Surrogate-model predictions for possibly hypothetical materials (not simulated directly).

[ML-r2SCAN+rVV10] amorphous Ge-Sb-Te-As (24 at.% Sb, 16 at.% Te and 9 at.% As, balance Ge) (remark: a learned potential made the glass): formation energy = 0.12 eV/atom
[ML-r2SCAN+rVV10] amorphous Ge-Ga-Se-Te (27 at.% Ga, 23 at.% Se and 16 at.% Te, balance Ge) (remark: a learned potential made the glass): formation energy = -0.19 eV/atom